Estimates, from a fitted model

# ML-estimated fundamental band gap [electron-volts]; ML-estimated bulk modulus [GPa]
CsGa(NH2)4 = 4.0 23.6
K2MnH9 = 3.5 18.2
Eu2W2O7 = 1.2 118
Mn0.9Ga2Hg0.1Se4 = 2.4 42.9
Mg0.9Be0.1Se = 4.2 60
C(Bi3O5)4 = 3.1 65
GdCdAsO (#129) = 1.5 81
HgMoS4 = 2.1 27.3
Sb8I0.4Cl1.6O11 = 2.9 31.2
SrV2As2O11 = 2.3 69
Ca2MgGe2O7 = 5.5 90
AgTaO2.94S0.06 = 3.0 181
NdBiMo2O9 = 2.9 74
Sm2S5 = 2.0 68
V3Bi(BaO4)3 = 2.7 62
BaSrSnO4 = 4.3 122
GeS1.87Se0.13 = 3.1 19.7
SrSb2S1.2O2.8 = 2.6 31.4
CeP0.2Cl0.8O = 2.5 79
BaTb2Dy6PdO14 = 2.4 150
BaCrS4 = 1.4 32.9
Bi1.7Sb0.3CuTe4 = 0.23 34.9
Hf0.31Ti0.69Se2 = 0.15 39.5
YMg0.05Co0.95O5As = 3.3 113